Surrogate-model predictions

estimated HSE06 predicts that the Sr(C)–S(C) pair in diamond (carbon) (remark: shallow levels aren't counted) has a (-1/0) thermodynamic transition level above the valence band edge of 4.8 eV.
surrogate HSE06 gives the Co(i)–Pt(Si) pair in silicon (Si) (remark: shallow levels aren't counted) a (0/+1) thermodynamic transition level above the valence band edge of 0.48 eV.
surrogate HSE06 gives Fe on In's site next to Sn on In's site in CuAu-I ordered InGaAs2 (P-4m2) (an ordered alloy) (remark: shallow levels aren't counted) a (0/+1) thermodynamic transition level below the conduction band edge of 0.5 eV.
estimated HSE06 predicts that the Sc(Si)–Pt(C) pair in 4H-silicon carbide has a binding energy of the complex (neutral pair from neutral constituents, energy cost of separating the pair) of 2.32 eV.